Learned estimates of DFT results

Task: estimate the ML-r2SCAN meta-GGA result for Sc4GaPt11Se5 (space group P-1).
Answer: resistivity–mean free path product along the worst axis 84 ×10⁻¹⁶ Ω m²

Task: estimate the ML-r2SCAN meta-GGA result for SrInAl (space group Ima2).
Answer: resistivity–mean free path product along the worst axis 63 ×10⁻¹⁶ Ω m²

Task: estimate the ML-r2SCAN meta-GGA result for La3Al10GaCu7 (space group P3m1).
Answer: resistivity–mean free path product along the worst axis 42.5 ×10⁻¹⁶ Ω m²

Task: estimate the ML-r2SCAN meta-GGA result for AgAu4Zn (space group C2/m).
Answer: resistivity–mean free path product along the worst axis 10.7 ×10⁻¹⁶ Ω m²